{"formula": "YIn3Fe2Si3Rh2", "sg": "Pm, no. 6", "xc": "ML-DFT-r2SCAN", "permittivity at 633 nm (ε1)": 5.4}
{"formula": "In4Cu3Sn4Ge12Rh", "sg": "Amm2, no. 38", "xc": "ML-DFT-r2SCAN", "permittivity at 633 nm (ε1)": -5.0}
{"formula": "TaGa4Al", "sg": "P6/mmm, no. 191", "xc": "ML-DFT-r2SCAN", "permittivity at 633 nm (ε1)": 2.9}
{"formula": "NbRhPdGa", "sg": "F-43m", "xc": "ML-DFT-r2SCAN", "permittivity at 633 nm (ε1)": 9.1}
{"formula": "Hf2ZrPt9", "sg": "P4/mmm, no. 123", "xc": "ML-DFT-r2SCAN", "permittivity at 633 nm (ε1)": 24.2}
{"formula": "Fe7Ge3O2", "sg": "Cmmm, no. 65", "xc": "ML-DFT-r2SCAN", "permittivity at 633 nm (ε1)": -2.6}
{"formula": "Y4Te3Se", "sg": "P-3m1, no. 164", "xc": "ML-r2SCAN+rVV10", "permittivity at 633 nm (ε1)": -3.6}
{"formula": "Sc8AgZn3Te4", "sg": "R-3m, no. 166", "xc": "ML-r2SCAN+rVV10", "permittivity at 633 nm (ε1)": 1.9}
{"formula": "Ca8Ag2Bi", "sg": "Imm2, no. 44", "xc": "ML-DFT-r2SCAN", "permittivity at 633 nm (ε1)": -5.5}
{"formula": "Sc4AlN4", "sg": "I4/mmm, no. 139", "xc": "ML-DFT-r2SCAN", "permittivity at 633 nm (ε1)": 1.2}
{"formula": "YRh9Si2", "sg": "I41/amd", "xc": "ML-DFT-r2SCAN", "permittivity at 633 nm (ε1)": -9.1}
{"formula": "GeNi2S3", "sg": "P-3m1, no. 164", "xc": "ML-DFT-r2SCAN", "permittivity at 633 nm (ε1)": 1.4}